## Sr6Mg3Mo2SO18 in I4/mmm, hafnium replacing molybdenum
ML-r2SCAN with HSE06 band edges results
remark: further charges may be stable
(0/1−) acceptor level above the valence band: 0.8 eV

## Ge6Zn3As4S12 in R3, Cl on S's site
ML-HSE results
remark: further charges may be stable
(0/1−) acceptor level above the valence band: 1.5 eV

## KGaP2S7 in C2, potassium vacancy defect
ML-r2SCAN with HSE06 band edges results
remark: further charges may be stable
(0/1−) acceptor level above the valence band: 0.7 eV

## CaZnS2 in Pmn21, sulfur vacancy defect
ML-DD-RSH-CAM results
remark: further charges may be stable
(0/1−) acceptor level above the valence band: 3.7 eV

## ScAl2Sb3 in P21, magnesium replacing scandium
ML-r2SCAN+rVV10 with HSE06 band edges results
remark: further charges may be stable
(0/1−) acceptor level above the valence band: 0.0 eV

## TlAlO3 in R-3, Ni on Al's site
ML-r2SCAN with HSE06 band edges results
remark: further charges may be stable
(0/1−) acceptor level above the valence band: 1.7 eV

## ordered Ge0.3125Si0.6875 in Cm, aluminum replacing germanium
ML-r2SCAN with HSE06 band edges results
remark: further charges may be stable
(0/1−) acceptor level above the valence band: 0.0 eV

## CaSr2GaO4F in I4/mcm, F vacancy
ML-DD-RSH-CAM results
remark: further charges may be stable
(0/1−) acceptor level above the valence band: 6.3 eV

## Li2C2SeIn3 in C2, selenium vacancy defect
ML-DD-RSH-CAM results
remark: further charges may be stable
(0/1−) acceptor level above the valence band: 1.4 eV

## CaS in Fm-3m, Pt on S's site
ML-DD-RSH-CAM results
remark: further charges may be stable
(0/1−) acceptor level above the valence band: 3.0 eV

## GaSiS3 in P1, nitrogen replacing sulfur
ML-r2SCAN with HSE06 band edges results
remark: further charges may be stable
(0/1−) acceptor level above the valence band: 1.0 eV

## Sr3La4O9 in R3, lanthanum vacancy defect
ML-r2SCAN with HSE06 band edges results
remark: further charges may be stable
(0/1−) acceptor level above the valence band: 1.1 eV